Learned estimates of DFT results.

When Al2Cd3Bi6Te14S (Cm, monoclinic) is calculated with ML-r2SCAN and r2SCAN+rVV10, the static dielectric constant κ is 34. We ran ML-r2SCAN with HSE06's shift on amorphous Zn71Co21In8 oxide (remark: a learned potential made the glass; this method failed a lab check) and found that its predicted Tauc band gap is 2.5 eV. When the Si/a-Sn0.9Hf0.1O2 interface is calculated with ML-r2SCAN with hybrid band edges (remark: a learned potential made the glass; this method failed a lab check), the ΔEc (barrier for electrons) is -1.2 eV. When a-C:H (37 at.% H, 1.858 g/cm3) is calculated with ML-r2SCAN+rVV10 (remark: a learned potential made the glass), the Young's modulus E is 131 GPa. We ran ML-r2SCAN+U on the (061) surface of VO2 (Cmcm) (from the bulk band edges) and found that its valence band maximum below the vacuum level is 6.3 eV. When a (010)-oriented surface of LiBaBO3 (P21/c, monoclinic) (from the bulk band edges) is calculated with ML-HSE, the valence band maximum below the vacuum level is 5.9 eV. We ran ML-r²SCAN on the (100) surface of La4Ni2RuC5 (C2/m) and found that its γ_surf is 1.1 J/m2. When a (110)-oriented surface of Al2In2Ga2As3P3 (Pmc21, orthorhombic) is calculated with ML-r²SCAN, the valence band maximum below the vacuum level is 5.4 eV. When ScInN2 (R-3m, rhombohedral) is calculated with ML-r²SCAN, the average lattice thermal conductivity κL at room temperature without isotope scattering (Boltzmann transport equation, r2SCAN) is 13 W/m-K. When a-Ta23.7Y7.5O65.4N3.4 is calculated with an ML model of a learned potential, the mass density is 6.1 g/cm3. We ran ML-r²SCAN on amorphous Sb24Ga10Se44Te22 (remark: a learned potential made the glass) and found that its total dielectric constant (electronic + ionic) is 29. When a-SiO2/(Mg,Zr)Ox/a-HfO2 (interlayer with Mg:Zr = 50:50 and 10.9×10¹⁴ cations cm⁻²) is calculated with ML-r²SCAN (remark: a learned potential made the glass; this method failed a lab check; the HfO2 is largely crystalline), the ΔVth is -0.19 V. We ran ML-r2SCAN+rVV10 with HSE06 band edges on a film of CuZn (110) on corundum-structured Al2O3 (01−12) and found that its Ec − EF at the interface is 4.0 eV. When a (20-1)-oriented surface of Y3Mg3Mn4O12 (Cm, monoclinic) is calculated with ML-RPBE, the ΔE_OOH* (RPBE) is 2.8 eV. We ran ML-HSE on the (0001) surface of Bi2S2O (R-3m) (from the bulk band edges) and found that its valence band maximum below the vacuum level is 6.3 eV. We ran ML-r2SCAN on a learned potential's paths on V_Te migration in BaGeTeO6 (P312, trigonal) (ion charge: 1, path: the easiest) and found that its migration barrier is 2.2 eV. When a-Hf-Ge-P (32 at.% Ge and 19 at.% P, balance Hf) is calculated with ML-r2SCAN+rVV10 (remark: a learned potential made the glass), the Young's modulus E is 120 GPa. We ran ML-HSE on LaGd7Ga8O24 (Cm, monoclinic) and found that its predicted VBM–CBM gap is 5.8 eV. We ran ML-r²SCAN on Zn3GeAs2S2 (P21/c, monoclinic) (temperature: 300) and found that its average lattice thermal conductivity κL at room temperature without isotope scattering (Boltzmann transport equation, r2SCAN) is 12 W/m-K. We ran ML-r2SCAN+U on Ta3V(PO4)6 (P1, triclinic) and found that its electron effective mass is 12 m_e. We ran ML-r²SCAN on Pd and Co on each other's sites in CoPdN (P4/mmm) (charge: 0) and found that its antisite pair formation energy (nearby sites) is 1.4 eV. We ran ML-GGA-PBEsol on Pt2Zr4N3 (P63/mmc) and found that its K0 is 227 GPa. We ran ML-r2SCAN with HSE06 band edges on a Si atom occupying a vanadium lattice site (Si_V) in TlVO(SO4)2 (P212121, orthorhombic) (remark: further charges may be stable) and found that its charge-state transition level (1+/0) referenced to the VBM is 0.9 eV. We ran ML-r2SCAN+rVV10 on AgMg2AlSe4 (Pnma, orthorhombic) (300 K) and found that its lattice thermal conductivity κ_pure of isotopically pure material is 1.0 W/m-K.